At the ML-DFT-r2SCAN level, the (101) surface of NbMo2O6 (space group Pc) shows an ionization potential of 4.98 eV.

At the ML-DFT-r2SCAN level, a (-332)-oriented surface of triclinic GeAs<sub>2</sub>O<sub>7</sub> (space group P1) shows an ionization potential of 8.68 eV.

According to ML-DFT-r2SCAN, the (11-20) surface of B2GaN3 (space group P61) has an ionization potential of 6.03 eV.

According to ML-r2SCAN+rVV10, a (101)-oriented surface of orthorhombic Rb<sub>2</sub>BaGeSe<sub>5</sub> (space group P2<sub>1</sub>2<sub>1</sub>2<sub>1</sub>) has an ionization potential of 4.07 eV.

According to ML-r2SCAN+rVV10, a (010)-oriented surface of triclinic C<sub>26</sub>H<sub>32</sub>N<sub>2</sub>NiO<sub>2</sub>S<sub>4</sub> (space group P-1) has an ionization potential of 4.24 eV.

At the ML-DFT-r2SCAN level, a (133)-oriented surface of orthorhombic Rb<sub>2</sub>Ni<sub>3</sub>S<sub>4</sub> (space group Fmmm) shows an ionization potential of 3.79 eV.

At the ML-DFT-r2SCAN level, a (001)-oriented surface of triclinic Fe<sub>5</sub>B<sub>12</sub>N<sub>12</sub>Se<sub>5</sub> (space group P-1) shows an ionization potential of 4.72 eV.

At the ML-r2SCAN+U level, the (0001) surface of MnSnTeO6 (space group P-31c) shows an ionization potential of 6.25 eV.

According to ML-DFT-r2SCAN, a (10-10)-oriented surface of hexagonal SIn<sub>2</sub>P<sub>2</sub> (space group P6<sub>3</sub>/mmc) has an ionization potential of 4.98 eV.

According to ML-r2SCAN+rVV10, a (001)-oriented surface of monoclinic PbBeBr<sub>4</sub> (space group P2/m) has an ionization potential of 7.22 eV.

At the ML-DFT-r2SCAN level, a (001)-oriented surface of tetragonal BeZrN<sub>2</sub> (space group I4<sub>1</sub>/amd) shows an ionization potential of 4.32 eV.

According to ML-DFT-r2SCAN, a (11-20)-oriented surface of rhombohedral FrBrF<sub>6</sub> (space group R-3) has an ionization potential of 8.16 eV.

At the ML-r2SCAN+rVV10 level, the (100) surface of BaZrWN4 (space group P21/m) shows an ionization potential of 3.28 eV.

At the ML-DFT-r2SCAN level, a (100)-oriented surface of monoclinic CdPtO<sub>2</sub>(OLi)<sub>2</sub> (space group C2/m) shows an ionization potential of 4.27 eV.

At the ML-DFT-r2SCAN level, a (110)-oriented surface of tetragonal Li<sub>5</sub>Cd<sub>4</sub>In<sub>2</sub>VS<sub>12</sub> (space group P-4) shows an ionization potential of 5.94 eV.

At the ML-r2SCAN+U+rVV10 level, a (101)-oriented surface of monoclinic NaMgO<sub>2</sub> (space group C2/m) shows an ionization potential of 4.48 eV.

According to ML-r2SCAN+rVV10, a (10-14)-oriented surface of rhombohedral KTbSe<sub>2</sub> (space group R-3m) (remark: 4f levels left out) has an ionization potential of 4.93 eV.

According to ML-r2SCAN+rVV10, a (0001)-oriented surface of trigonal TeS<sub>2</sub> (tellurium disulfide) (space group P-3m1) has an ionization potential of 6.11 eV.

At the ML-DFT-r2SCAN level, a (110)-oriented surface of tetragonal Ga<sub>2</sub>BeAl<sub>2</sub>O<sub>7</sub> (space group P-42<sub>1</sub>m) shows an ionization potential of 7.04 eV.

According to ML-r2SCAN+rVV10, a (10-1)-oriented surface of triclinic Na<sub>2</sub>ZnSnSe<sub>2</sub>S<sub>2</sub> (space group P-1) has an ionization potential of 5.29 eV.

At the ML-DFT-r2SCAN level, a (012)-oriented surface of orthorhombic BaSrYBiO<sub>6</sub> (space group P2<sub>1</sub>2<sub>1</sub>2<sub>1</sub>) shows an ionization potential of 4.73 eV.

At the ML-r2SCAN+rVV10 level, a (-412)-oriented surface of triclinic Li<sub>4</sub>Cu<sub>2</sub>SbAsS<sub>8</sub> (space group P1) shows an ionization potential of 5.40 eV.

According to ML-r2SCAN+rVV10, a (001)-oriented surface of orthorhombic AgMnCl<sub>3</sub> (space group Pnma) has an ionization potential of 6.47 eV.

According to ML-r2SCAN+rVV10, a (01-11)-oriented surface of trigonal MgAg<sub>2</sub>GeTe<sub>4</sub> (space group P3<sub>2</sub>21) has an ionization potential of 5.32 eV.